Estimates for ideal, clean interfaces

We ran ML-estimated r²SCAN+rVV10 on the Ca3PN (110)/Gd3BiO3 (100) interface and found that its work of interfacial separation is 1.14 J/m2.
We ran ML-estimated r²SCAN+rVV10 on the cubic HfO2 (111)/hexagonal MoS2 (0001) interface and found that its work of interfacial separation is 0.38 J/m2.